Approximate values: calculated results with some random noise added.

Within approximate hybrid DFT (HSE06), the (-1/-2) defect level above the top of the valence band for a nearest-neighbor F_O–Vac_La pair in rhombohedral lanthanum aluminate comes to about 0.69 eV.
Note that the approximate r2SCAN+rVV10 interfacial cleavage energy for the Au(111)/C40-type VSi2(0001) interface is about 2.28 J/m^2.
Estimated metastable (+2/+1) defect level below the bottom of the conduction band for a nearest-neighbor B_Mg–Ga_Mg pair in B1 magnesium oxide (approximate hybrid DFT (HSE06)): about 1.60 eV.
Modelling a Ti3SiC2(0001)/Fe3Al2Si4(001) junction with approximate r2SCAN+rVV10, one finds that the work of separation (WoS) is 4.56 J/m^2.
Going by approximate DFT (r2SCAN), the metastable (0/-1) defect level above the top of the valence band for a nearest-neighbor Vac_Se–H_i pair in sphalerite zinc selenide should be 0.7 eV.
Entry for a Ta2N(10-10)/Sr3SiO5(110) stack (remark: this method failed a lab check: a barrier's change between two metals on one substrate): approximate r2SCAN+rVV10 with HSE06 band edges Schottky barrier Φn = about 1.51 eV.
Applied to monolayer GeS on ZrSiSe, approximate r2SCAN+rVV10 gives the energy per unit area to separate the interface into unrelaxed slabs as 0.50 J/m^2.
With approximate r2SCAN+rVV10 with HSE06 band edges, the Schottky barrier Φp for monolayer PdS2 on Pt(111) (remark: the sheet didn't stay whole; this method failed a lab check: a barrier's change between two contacts, against spectra) is about 1.06 eV.
In this work, the Eb (positive = bound) for (Vac_Al–H_i)× formed from Vac_Al′ + H_i• for a nearest-neighbor Vac_Al–H_i pair in sapphire (alumina) (remark: v_Al can rearrange into a lower defect) at the approximate hybrid DFT (HSE06) level is 1.97 eV.
Property: Q (diffusion); system: diffusion of the Pt_Rh-Vac_Rh complex in Rh (rhodium) (Fm-3m, No. 225, fcc); approximate DFT (r2SCAN) value: about 3.65 eV.
The approximate DFT (r2SCAN) prediction for the segregation energy per defect of a (20-23) GB in ruthenium decorated with S in void 1, O in void 2 and another O in place of the tightly packed Ru atom is -1.86 eV.
Here the E_seg (from bulk Ge) for the Ge/Si0.25Ge0.75(001) heterojunction with an interfacial Ge or Si atom replaced by C (1.59×10¹⁴ cm⁻²) (remark: the alloy is an ordered stand-in) is given by approximate DFT (r2SCAN) as -0.20 eV.
The table lists the approximate hybrid DFT (HSE06) partition energy in AlAs relative to GaAs for AlAs on (001) GaAs with O substitution for As at the interface (1.56×10¹⁴ cm⁻²) (remark: a nearly equal site gives another shift) as about -1.0 eV.
With approximate hybrid DFT (HSE06), the ΔE_seg (Al0.25Ga0.75N bulk → interface) for the Fe-for-Al or Fe-for-Ga substitution at the heterointerface of Al0.25Ga0.75N on (0001)-oriented GaN (2.85×10¹⁴ cm⁻²) is about -0.04 eV.
We report the approximate hybrid DFT (HSE06) partition energy ΔE_part (Si0.5Ge0.5 − Ge) for Li_i at the Si0.5Ge0.5/Ge(001) heterointerface (1.55×10¹⁴ cm⁻²) (remark: the alloy is an ordered stand-in) as about -0.15 eV.
Using approximate r2SCAN+rVV10 with HSE06 band edges, we find that the CBM of Bi2Te2Se relative to HfSeS for a Bi2Te2Se/HfSeS van der Waals heterostructure is -0.24 eV.
